Compound & Space group & Case & Functional & Work function [eV] \\
\hline
Ta3Co4B7 & Cmcm & (001) surface & ML-r²SCAN & 4.8 \\
Sc$_{2}$PdZr(1 0 2) surface & P4/mmm, no. 123 & - & ML-r²SCAN & 3.6 \\